Estimates, from a fitted model

Columns: ML-estimated band gap [electronvolts]; ML-estimated static permittivity; ML-estimated melting point [K]; ML-estimated highest optical mode frequency [THz]; ML-estimated bulk modulus [GPa]
H4K5NO17Sn5Zn4 = 3.3, 9.9, 1229, 48.0, 68
TaLi3S2Se2 = 3.2, 4.91, 914, 14.3, 14.2
Cd3Zn2I6Cl4 = 3.8, 7.3, 669, 7.76, 16.5
FeNa2Se2 = 1.5, 9.8, 1044, 8.05, 28.6
CaMg2In4Te2O7 = 2.1, 12.2, 1652, 19.9, 80
Sr2Ba4Te3SO17 = 4.1, 12.7, 1607, 29.3, 77
Ti0.8Sn0.2ZnO3 = 3.4, 42.6, 1582, 22.7, 184
Na0.25Li0.75BC4O8 = 4.2, 4.71, 656, 63.0, 26.4